Approximate values from a learned model for materials that may not exist (not calculations)

## K1 O4 Rb2 V1 (space group P2_1/m, #11)
ML-DFT-r2SCAN results
estimated change in band gap per unit volumetric strain: -1.4 eV

## Bi2 O1 S2 (space group P4/nmm, #129), fluorine at the oxygen position (FO), in the growth that favours it most
ML-r2SCAN+rVV10 with HSE06 band edges results
remark: further charges may be stable
defect formation energy of the 0 charge state for EF at the valence band edge: 0.3 eV

## Bi1 Cu2 O2 Te2 Y1 (space group Cc, #9)
ML-DFT-r2SCAN results
birefringence magnitude: 0.34

## Ag1 K2 O4 Sb1 (space group Cm, #8)
ML-DFT-r2SCAN results
hole DOS effective mass: 6 mₑ

## Ba2AgRhO6 (space group I4/m)
ML-DFT-r2SCAN results
root mean square (RMS) electron velocity on the Fermi surface: 1.9 ×10⁵ m/s

## Nb2VIr9 (space group P4/mmm)
ML-DFT-r2SCAN results
450 nm reflectance: 66 %

## Cu2 Ga3 K1 (space group Cmcm, #63)
ML-DFT-r2SCAN results
interband ε2 at 0.5 eV: 33

## SrDy2Ta2W2O14F2 (space group C2), at 300 K
ML-DFT-r2SCAN results
CV per unit volume: 2.4 MJ/(m³ K)

## Mn4 Rh1 Sb3 (space group P-62m, #189)
ML-DFT-r2SCAN results
vibrational free energy at 50 K: 25 meV per atom

## Ca2 H1 N1 (space group Fd-3m, #227), at 300 K
ML-DFT-r2SCAN results
coherences' conductivity κC as a percentage of total lattice thermal conductivity: 5

## In0.5625Al0.0625Ga0.375As/In0.0625Ga0.9375As0.875P0.125 heterojunction grown on GaAs(001)
ML-HSE06 + SOC results
estimated Eg(In0.0625Ga0.9375As0.875P0.125): 1.3 eV

## Ba2 In7 Li12 (space group P-3, #147)
ML-DFT-r2SCAN results
resistivity–mean free path product along the worst axis: 35 ×10⁻¹⁶ Ω m²